Estimates for ideal, clean interfaces

PdTe2 (0001) deposited on Rb2PtCl6 (111) / surrogate r2SCAN+rVV10 (remark: this method failed a lab check: work of separation) / W_sep: 0.3 J m-2